Estimates for ideal, clean interfaces

P4/mmm NbIr(101) on R-3c CaCO3(10-14) was studied in ML-predicted r2SCAN+rVV10 (remark: this method failed a lab check: work of separation), where its work of separation equals 1.13 J/m².
Within ML-predicted r2SCAN+rVV10, Pm-3m HoTl(111) on P6322 BaAl2O4(0001) (remark: this method failed a lab check: work of separation) is found to have a work of separation of 2.58 J/m².
RuB2(001) covered by HoTl(111) was studied in ML-predicted r2SCAN+rVV10, where its work of separation equals 3.46 J/m².
Al(110) covered by Nb3Al2C(100) was studied in ML-predicted r2SCAN+rVV10, where its work of separation equals 3.17 J/m².